| formula | space group | method | static dielectric constant ε0 |
|---|---|---|---|
| HgFrF₃ | Pm3̄m, #221 | ML-DFT (r2SCAN) | 12 |